# Properties predicted by machine learning for possibly hypothetical materials (not first-principles results)

1. LaCo2Ni3B8Ru20 [No. 160]: ML-r²SCAN estimated band gap E_g 0.00 eV
2. BeZn3Co3Se8 [Pmn21]: ML-r²SCAN estimated band gap E_g 0.32 eV